Estimated by a model fitted to DFT

ML-predicted HSE06 run on m-HfO2, C interstitial neighboring Ta on the Hf site (remark: shallow levels aren't counted) finished: transition level above valence band (+3/+1) = 2.72 eV